These notes report only estimates from a machine-learned model of what the named methods would give, not calculations or measurements. Some random noise has been added.

The ML-r2SCAN prediction for the bulk-to-interface transfer energy (dopant energy at the best interface site minus that in the semiconductor) of substitutional Ga on the Ge site at the boundary between Ge(110) and a film of Nb2AlC (remark: an idealized interface) is -0.51 eV.
Going by ML-r2SCAN, the segregation energy per atom (most stable interface position minus a position inside the semiconductor) for an interstitial Pd atom sitting between the NbAl3 (D022) film and the Si(111) surface (remark: an idealized interface) should be about -1.7 eV.
Q: What is the ML-r2SCAN energy of segregation (dopant at the optimal interface site minus dopant in the semiconductor) for interstitial Li at the boundary between SiGe(001) and a film of alpha-FeSi2 (remark: an idealized interface)? A: -1.0 eV.
What does ML-r2SCAN give for the best-site segregation energy (interface minus semiconductor interior) of N occupying one Si site at the buried interface of TiOs-covered Si(111) (remark: an idealized interface)? -3.7 eV.
The ML-r2SCAN data give the bulk-to-interface segregation energy for an interstitial S atom at the junction of Sb and Si(001) (remark: an idealized interface) as -2.2 eV.
For the Ga-on-Ge substitution at the boundary between Ge(001) and a film of Mo (remark: an idealized interface), the minimum segregation energy (interface minus semiconductor interior, at the most favourable site) expected from ML-r2SCAN is about -0.7 eV.
With ML-r2SCAN, the segregation energy (energy change on moving the dopant from inside the semiconductor to its most stable interface site) for the Pd interstitial at the plane of contact between PdSi and SiGe(110) (remark: an idealized interface) is -1.79 eV.
The ML-r2SCAN value of the dopant segregation energy for Ga on a host lattice site at the buried interface of Rh2Si-covered Si(111) (remark: an idealized interface) is -0.89 eV.
The table lists the ML-r2SCAN solute segregation energy (energy with the dopant at its preferred interface site less that with it in the semiconductor) for the amorphous Ti0.6Zn0.4O1.6/SiGe(001) interface with a single Mg atom replacing Si (remark: an idealized interface; a learned potential made the glass) as -1.15 eV.
The interface segregation energy (lowest-energy interface site minus semiconductor bulk site) that ML-r2SCAN assigns to the W interstitial at the interface of YGa2 (relaxed from COD 1523117) on Si(001) (remark: an idealized interface) is -1.8 eV.
Here the best-site segregation energy for Te on the Si sublattice at the interface that Si(001) forms with amorphous TaYO4 (remark: an idealized interface; a learned potential made the glass) is given by ML-r2SCAN as -1.57 eV.
ML-r2SCAN puts the dopant segregation energy (positive if the dopant prefers the semiconductor interior to every interface site) for one Be atom in place of a host Si atom at the interface between Cu (fcc) and Si(111) (remark: an idealized interface) at -2.3 eV.
